Values estimated by a neural network for materials that may not exist

We ran an ML model of a dielectric-dependent hybrid with spin–orbit coupling on the KTaO3/SrxPb1−xHfO3 (x = 0.5) heterojunction (substrate: GdScO3(001)) (remark: this method failed a lab check) and found that its Ec(Sr0.5Pb0.5HfO3) - Ec(KTaO3) is 1.22 eV. We ran ML-r²SCAN on Ga2Mo3N (P4132) and found that its bare plasma frequency ωpl is 2.49 eV. When Mo4AlSe8 (Imm2) is calculated with ML-r²SCAN, the me* is 8.6 mₑ. We ran an ML model of the study of adsorption in HSE06 (starting from r²SCAN's structures) on the (110) face of Ti3P (P42/n) and found that its CO adsorption energy (HSE06) is -2.68 eV. When the (10-1) face of VCa2N3 (C2/c) (from the bulk band edges) is calculated with ML-r²SCAN, the ionisation energy is 3.08 eV. When the (-111) face of CrNi2CuO6 (P1) is calculated with ML-r²SCAN, the work function is 6.05 eV. When Pd6Pt2Bi (C2/m) is calculated with ML-r²SCAN, the formation energy per atom is -0.11 eV per atom. When cubic LiI(110) with an α-Al(100) overlayer is calculated with ML-r²SCAN+rVV10 with HSE06 band edges (remark: this method failed a lab check), the n-type Schottky barrier height is 2.69 eV. We ran ML-r²SCAN on the Ti host with Au solute at T = 700 K and found that its grain boundary segregation free energy is -0.34 eV. We ran ML-r²SCAN on the IrMo–ZrO2 interface, interfacial oxygen 4.5 nm⁻² (remark: a learned potential made the glass) and found that its unrelaxed interfacial separation energy per unit area is 3.24 J m⁻². When RhAsO4 (P3121) is calculated with ML-r²SCAN, the electronic contribution to the dielectric constant is 4.62. We ran ML-r²SCAN with HSE06's shift on Se77Ge17In6 glass (remark: a learned potential made the glass; this method failed a lab check) and found that its estimated Tauc bandgap Eg is 1.62 eV. We ran ML-HSE06 on paracelsian-type Ga2SrSi2O8 and found that its estimated E_gap is 5.98 eV. We ran ML-r²SCAN+rVV10 on ZrO2-La2O3-HfO2 glass (molar ratio 59.5:26.6:13.9) (remark: a learned potential made the glass) and found that its tensile modulus is 109 GPa. When strontium hydride (Pnma) is calculated with ML-HSE06, the electronic contribution to the dielectric constant is 3.73. We ran ML-r²SCAN on the (121) surface of Rh2FeZn (Pnma) and found that its work function is 4.74 eV. We ran ML-r²SCAN+D3 on amorphous As25Ge22Sb53 (remark: a learned potential made the glass) and found that its per-atom formation energy is 0.01 eV per atom. We ran ML-r²SCAN+rVV10 on bilayer ZrTiSe4 (remark: this method failed a lab check) and found that its separation energy per unit area is 0.310 J m⁻². When Ti2Rb3Br9 (Cmc21) is calculated with ML-r²SCAN+U+rVV10, the me* is 6.2 mₑ. When Ni7ZnMg7SrO16 (P4/mmm) is calculated with ML-r²SCAN, the static dielectric constant κ is 14.3. We ran ML-r²SCAN on Cl4AgSn5 (Cmcm) and found that its bulk elastic modulus is 24.5 GPa. We ran ML-r²SCAN on the (011) face of WCu2S7 (P21) and found that its ionisation energy is 5.48 eV. When P42/nmc ZrO2(001) on R-3m RbHoSe2(10-14) is calculated with ML-r²SCAN+rVV10 (remark: this method failed a lab check), the work of separation per unit area is 0.70 J m⁻². We ran ML-r²SCAN+rVV10 on amorphous Lu83Y17 oxide (remark: a learned potential made the glass) and found that its tensile modulus is 118 GPa.